Compound  Space group  System  Functional  Remark  Result
CsBi2VO6  Cc  -  ML-G0W0 with spin-orbit coupling  -  predicted band gap 4.42 eV
PbInTe2  R-3m  -  ML-r²SCAN  -  predicted band gap 0.00 eV
Mg2ZnTeS2  Cmc21  Zn vacancy  ML-DD-RSH-CAM  further charges may be stable  (0/-1) charge transition level above the VBM 1.62 eV
Si21.2P12.5B4.2O26.1N36 glass  -  -  ML-r²SCAN+rVV10  a learned potential made the glass  dens. 2.78 g/cm³
SrCa3Sn6Ir2Rh8  P1  -  ML-r²SCAN  -  bulk modulus 111 GPa
CaMnO3  R-3m  -  ML-r²SCAN, quasi-harmonic to first order  -  mean linear thermal expansion coefficient at 300 K from r2SCAN 9.5 ppm/°C
Pnma Ni2Si(100) on Fd-3m C(111)  -  -  ML-r²SCAN+rVV10 with HSE06 band edges  this method failed a lab check  φ_Bn 4.37 eV
GaVSe3  Pnma  -  ML-r²SCAN  -  bulk modulus 30.2 GPa
Pb2RhO5(0 0 1) slab  P212121  -  ML-r²SCAN  -  γ_surf 0.69 J/m2
Ra2YLu3O8  P-4m2  at 300 K  ML-r²SCAN  -  lattice contribution to thermal conductivity in the isotopically pure limit 4.0 W m-1 K-1
CuAuGe  F-43m  -  ML-GGA-PBEsol  -  modulus of elasticity in shear 14.2 GPa
Pd  Fm-3m  dilute Ba solute  ML-r²SCAN  -  impurity solution energy relative to its pure element 0.56 eV